Compound  Symmetry  Method  Remark  Result
monolayer SnS2 on Ru(0001)  -  ML-r²SCAN+rVV10  -  energy per unit area to separate the interface into unrelaxed slabs 6.3 J m⁻²
Ag1 In1 S5 Zn3  P1  ML-r²SCAN+rVV10  -  r2SCAN-BTE orientationally averaged lattice thermal conductivity at 300 K in the isotopically pure limit 4 W/m·K
MnAl14Sn7Pd14Au3  Cm  ML-r2SCAN meta-GGA  -  formation energy -0.6 eV/atom
two-layer Sc$_{3}$Br$_{4}$  -  ML-r²SCAN+rVV10  this method failed a lab check  interfacial work of separation 0.23 J m⁻²